Machine-learned estimates follow: all values approximate what the named method would give, and none is a calculation or measurement. Some random noise has been added.

The ML-estimated r²SCAN value of the relaxed separation energy per unit area for the Sn(100)/LiF(001) (rock salt type) junction incorporating 9.9 atoms of O per square nanometre (remark: not checked against measurements) is about 0.2 J m-2.
Result for a defect pair of substitutional Sb and a C interstitial in diamond-cubic germanium (#227), ML-estimated HSE06 level, pairing energy for neutral pair from neutral constituents (isolated defects minus complex): 0.80 eV.
When an extra H atom between lattice sites placed at the HfSi$_2$-on-Ge(001) interface (remark: an idealized interface) is treated with ML-estimated r²SCAN, the bulk-to-interface transfer energy (dopant energy at the best interface site minus that in the semiconductor) is about -1.3 eV.
The relaxed film-substrate work of separation that ML-estimated r2SCAN+rVV10 assigns to Si$_2$N$_2$O(110) (sinoite type) coated with Sc(0001), with 3.0 O atoms per square nanometre at the boundary (remark: this method failed its lab check) is about 2.62 J m-2.
Entry for Pt$_3$Sn(111) bonded to CaF$_2$(111) (fluorite type) with an amount of Cr equivalent to 0.83 ML in between (remark: not checked against measurements): ML-estimated r²SCAN work of separation = 0.65 J m-2.
Next is an interstitial Mo atom where V$_3$B$_2$ meets Si(001) (remark: an idealized interface), where ML-estimated r²SCAN puts the interfacial dopant segregation energy at -2.3 eV.
The ML-estimated r2SCAN+rVV10 result for the work of separation of the Cu(001)/ZnO(10-10) (wurtzite type) interface with Cl at 8.0 atoms per nm² (remark: this method failed a lab check: a work of adhesion's change between two substrates) is 0.26 J m-2.
Within ML-estimated HSE06, the capture energy (drop in energy on adding one neutral interstitial to the neutral cluster) for the defect in diamond cubic Si (Fd-3m) made by adding a single Nb interstitial to a monovacancy with one C substituted in its first shell comes to 3.75 eV.
Q: What is the ML-estimated HSE06 binding energy of the complex for neutral defects (energy released on pairing) for the Cl–Ru complex (Cl_S–Ruᵢ) in 2H-WS₂? A: 0.3 eV.
If ML-estimated HSE06 is used for the B vacancy paired with an interstitial Ta atom in h-boron nitride (No. 194), the resulting binding energy (positive if they attract) (between neutral defects) is 8.8 eV.
The short answer is that the ML-estimated r²SCAN segregation energy (negative when the best interface site is more stable than a site inside the semiconductor) for Be at a site normally held by Si at the interface of SiGe(001) with an overlayer of Y$_3$Si$_5$ (remark: an idealized interface) is -2.0 eV.
If you need the work of separation after relaxation for In(101) on Al-terminated Ti$_2$AlN(0001) (211 MAX type) with 4.4 atoms of H per square nanometre trapped beneath the film (remark: this method has passed no lab check, and failed one on pairs that react), ML-estimated r2SCAN+rVV10 gives 1.2 J m-2.
For reference, the ML-estimated r²SCAN work of separation (relaxed, with the impurity staying on whichever surface gives the lower energy) for RuO$_2$(101) (rutile type) covered first with B at a coverage of 0.87 ML and then with Ir(111) (remark: not checked against measurements) is about 3.67 J m-2.
We consider substitutional N on the Ge site at the interface that Ge(111) forms with ZrSi$_2$ (C49) (remark: an idealized interface), for which the ML-estimated r²SCAN dopant segregation energy (positive if the dopant prefers the semiconductor interior to every interface site) is -4.3 eV.
Based on ML-estimated r2SCAN+rVV10, the work of separation (relaxed separated slabs minus the joined interface, per unit area, with the impurity on its preferred side) for Nb(110) bonded to Ta-terminated Ta$_2$B(001) (CuAl2 type) with F at an areal density of 1.5 nm^-2 in between (remark: this method has passed no lab check, and failed one on pairs that react) is estimated at 4.0 J m-2.
The value we adopt for the ML-estimated r²SCAN segregation energy per atom (most stable interface position minus a position inside the semiconductor) of the Sb-on-Si substitution at the interface of Si(110) with an overlayer of Y$_2$Au (remark: an idealized interface) is -1.77 eV.
If you need the work of adhesion (energy per area to part the interface into relaxed surfaces, leaving the impurity where the energy is lower) for the interface between Os(0001) and TaN(10-11) (ε-TaN structure) containing a sheet density of 9.9e14 N atoms per cm² (remark: not checked against measurements), ML-estimated r²SCAN gives 1.5 J m-2.
ML-estimated HSE06 predicts the E$_b$ (neutral defects, energy cost of separating the pair) for Al on Si's site next to Li on Si's site in diamond cubic Si (Fd-3m) to be 1.5 eV.
